Estimated by a model fitted to DFT

Formula; Case; Theory; Binding energy of the pair in charge state +4 [eV]
monoclinic HfO2; 1NN complex of the S_O substitutional defect with a single Fe interstitial; ML-HSE06; -0.22